Values estimated by a neural network:

When a neutral Se-site vacancy (V_{Se}) in C2MgSiSe4 [Pmn21] (Se-rich) is calculated with ML-HSE06, the defect formation energy is 2.29 eV.
When the (0001) surface of ZrMoC2 [R3m] is calculated with ML-r²SCAN, the H adsorption energy (r2SCAN) is -1.12 eV.
When the junction between β-Al0.25In0.25Ga1.5O3 and β-Ga0.75Al1.25O3 (substrate: β-Ga2O3(001)) is calculated with an ML model of a dielectric-dependent hybrid with spin–orbit coupling (remark: this method failed a lab check), the valence band offset ΔEv (positive if lower in β-Al1.25Ga0.75O3) is 0.20 eV.
We ran ML-r²SCAN on the Ni2Si/GaN(0001) contact and found that its interfacial energy σ is 1.96 J m⁻².
When Re(0001) on Ti-terminated Ti5Si3(0001) is calculated with ML-r²SCAN+rVV10 (remark: this method failed a lab check), the interfacial cleavage energy is 4.13 J m⁻².
When K2Na3HgBiBr10 [Pmma] is calculated with ML-r²SCAN+rVV10, the electron band mass is 0.91 m₀.
When a dilute Ir solute in Zn [Fm-3m] is calculated with ML-r²SCAN, the ΔH_sol (elemental solute reference) is -0.64 eV.
When Cd(0001) on Zr-terminated ZrB2(0001) is calculated with ML-r²SCAN+rVV10 (remark: this method failed a lab check), the interfacial cleavage energy is 2.82 J m⁻².
We ran ML-r²SCAN with HSE06 band edges on the TiSi2/c-BN(110) contact (remark: this method failed a lab check) and found that its Schottky barrier height for electrons is 2.93 eV.
We ran ML-r²SCAN on VAl5 intermetallic [Cmmm] and found that its plasma frequency ωp is 3.67 eV.
We ran ML-r²SCAN on the (110) face of Ba2AgZn4In3 intermetallic [P-42m] and found that its work function φ is 3.34 eV.
When the a-SiO2/a-HfO2 heterostructure with a ternary oxide interlayer of 75 cation% Sm and 25 cation% Pb is calculated with ML-r²SCAN (remark: a learned potential made the glass; this method failed a lab check; the HfO2 is largely crystalline), the gate threshold voltage shift is -0.632 V.
When PbBa2I6 (lead barium iodide) [Pnma] is calculated with ML-r²SCAN+rVV10, the K0 is 21.3 GPa.
We ran ML-HSE06 on the (10-10) face of BaGd3YSi3O13 [P63] (from the bulk band edges) and found that its ionization potential is 7.42 eV.
We ran ML-r²SCAN on MgAlSbTe [Pnma] and found that its electronic contribution to the dielectric constant from r2SCAN is 7.24.
We ran ML-r²SCAN on Cs4SnO4 (cesium tin oxide) [Fddd] and found that its predicted energy gap is 3.08 eV.
When the Cu(100)/MoSe2 monolayer contact is calculated with ML-r²SCAN+rVV10 with HSE06 band edges (remark: this method failed a lab check), the Schottky barrier height for electrons is 0.67 eV.
We ran ML-r²SCAN on Sc4C2TeSe [P-6m2] and found that its resistivity ρ at 300 K is 35.2 μΩ cm.
We ran an ML model of a dielectric-dependent hybrid with spin–orbit coupling on the junction between β-In0.25Al0.75GaO3 and β-Ga1.5Al0.5O3 (substrate: β-Al0.25Ga1.75O3(010)) (remark: this method failed a lab check) and found that its valence band offset ΔEv (positive if lower in β-Al0.5Ga1.5O3) is -0.04 eV.
We ran ML-r²SCAN with HSE06 band edges on the ZrOs2/AlGaN2(000-1) contact (remark: this method failed a lab check) and found that its Schottky barrier height for electrons is 1.43 eV.
When AgBr(100) [Fm-3m]/AlAs(110) [F-43m] is calculated with ML-r²SCAN+rVV10 with HSE06 band edges, the valence band offset ΔEv (positive if lower in AlAs) is -1.01 eV.
When a neutral Mo-site vacancy (V_{Mo}) in MoSeS [P63mc] (Mo-rich) is calculated with ML-r²SCAN+rVV10, the defect formation energy is 6.59 eV.
When Lu22C36H42 glass (2.333 g/cm3) is calculated with ML-r²SCAN (remark: a learned potential made the glass), the static relative permittivity εr is 13.0.
We ran ML-r²SCAN on the (0001) face of Zr4Tl2C3 (zirconium thallium carbide) [P-3m1] and found that its surface energy σ is 0.57 J m⁻².
When V_{Te} migration in Ag2CuPTeSe3 [Pmn21] (ion charge: 2, path: the easiest) is calculated with ML-r²SCAN+rVV10 on a learned potential's paths, the E_mig is 0.86 eV.
When SrMgPdZn intermetallic [P21/c] is calculated with ML-r²SCAN, the formation energy from the elements is -0.47 eV per atom.
We ran ML-r²SCAN on the (021) face of Li3NbO4 (lithium niobium oxide) [P-1] and found that its ionization potential is 6.38 eV.
When amorphous Ge33Si13Se54 is calculated with ML-r²SCAN+D3 (remark: a learned potential made the glass), the per-atom formation energy is -0.20 eV per atom.
We ran ML-r²SCAN+rVV10 on Rh(111) on BaWO4(001) (scheelite structure) (remark: this method failed a lab check) and found that its interfacial cleavage energy is 0.82 J m⁻².
When a neutral Ac-site vacancy (V_{Ac}) in Ac4Be3Nb3AlO15 [P2] (Ac-rich) is calculated with ML-r²SCAN, the defect formation energy is 4.01 eV.
When AgPtBiS2 [Cmc21] is calculated with ML-r²SCAN, the modulus of rigidity is 18.7 GPa.
When As-site C (C_{As}) in Ca5Ga2As6 (calcium gallium arsenide) [Pbam] is calculated with ML-r²SCAN with HSE06 band edges (remark: further charges may be stable), the acceptor ionization energy (0/-1) is 0.19 eV.